A fitted model's guesses for possibly hypothetical materials (not calculations):

ML-r2SCAN+rVV10 predicts that Ca11Mg6In16Co6 [No. 129] has a G-modulus of 28.0 GPa.
ML-r2SCAN+rVV10 predicts that Ge6H4BCl3As2Se [C2/m] has a G-modulus of 9.8 GPa.
ML-r2SCAN gives La3NiPd2Sb3 [No. 189] a G-modulus of 36.3 GPa.
ML-PBEsol predicts that TiCoTa [No. 62] has a G-modulus of 60 GPa.
ML-r2SCAN predicts that NbMn2Ga5 [No. 123] has a G-modulus of 72 GPa.
ML-r2SCAN+U gives GaMnFeO4 [No. 91] a G-modulus of 71 GPa.
ML-r2SCAN predicts that PbMgCd2(NH2)3F5 [No. 1] has a G-modulus of 16.3 GPa.
ML-r2SCAN+rVV10 gives K3Sb2Br9 [No. 131] a G-modulus of 7.0 GPa.
ML-r2SCAN gives Hf3NiZn2Ag3 [No. 189] a G-modulus of 50 GPa.
ML-r2SCAN predicts that Mg2GeF6 [No. 162] has a G-modulus of 34.6 GPa.
ML-r2SCAN gives Y3Co8 [No. 229] a G-modulus of 40.2 GPa.
ML-r2SCAN predicts that Y3EuRhNi2La2 [No. 38] has a G-modulus of 17.2 GPa.
ML-r2SCAN+rVV10 predicts that CsScP2S7 [No. 12] has a G-modulus of 10.3 GPa.
ML-r2SCAN predicts that Hf3Zr2Sn2 [No. 12] has a G-modulus of 51 GPa.
ML-r2SCAN predicts that SrMg4Ir [No. 51] has a G-modulus of 22.5 GPa.
ML-r2SCAN predicts that Sr5MnGa8Ge2O22 [No. 1] has a G-modulus of 36.6 GPa.
ML-r2SCAN+U+rVV10 predicts that WOF4 [I4] has a G-modulus of 15.5 GPa.
ML-r2SCAN predicts that Ta3Ga5Ge10Au12 [P4/mmm] has a G-modulus of 23.4 GPa.
ML-r2SCAN predicts that Cr6Rh5Ir [P2/m] has a G-modulus of 105 GPa.
ML-r2SCAN+D4 gives HgInBr [No. 129] a G-modulus of 6.9 GPa.
ML-r2SCAN+rVV10 predicts that Ho6Mg3Cd3CoSn6 [P4/mbm] has a G-modulus of 44.0 GPa.
ML-r2SCAN gives ZrNiB4 [Pbam] a G-modulus of 160 GPa.
ML-r2SCAN gives ZrScAl5Zn5 [No. 5] a G-modulus of 67 GPa.
ML-r2SCAN gives La2PdAl3 [No. 194] a G-modulus of 41.2 GPa.